Machine-learning estimates, not calculations

At the surrogate r²SCAN+rVV10 level, the monoclinic MoO2(010)/D019 Ti3Al(10-10) interface shows a work of separation of 4.24 J/m².
At the surrogate r²SCAN+rVV10 level, the face-centered cubic Al(111)/cubic Rb2PbCl6(110) interface (remark: this method failed a lab check: work of separation) shows a work of separation of 1.21 J/m².
At the surrogate r²SCAN+rVV10 level, P63/mmc Be(0001) on Pm-3n Mo3Si(111) shows a work of separation of 3.98 J/m².
According to surrogate r²SCAN+rVV10, the cubic LaRh2(111)/hexagonal Co(0001) interface has a work of separation of 2.83 J/m².
According to surrogate r²SCAN+rVV10, the rock-salt ThGe(100)/tetragonal Pd4Se(001) interface has a work of separation of 3.26 J/m².
According to surrogate r²SCAN+rVV10, the CaCu5-type YCo5(0001)/rhombohedral Fe2O3(0001) interface (remark: this method failed a lab check: work of separation) has a work of separation of 2.49 J/m².
At the surrogate r²SCAN+rVV10 level, polar orthorhombic hafnia-structured ZrO2(110) covered by Zn(0001) (remark: this method failed a lab check: a work of adhesion's change between two substrates) shows a work of separation of 0.96 J/m².
According to surrogate r²SCAN+rVV10, the rhombohedral PdCoO2(0001)/monoclinic MoO2(010) interface has a work of separation of 2.7 J/m².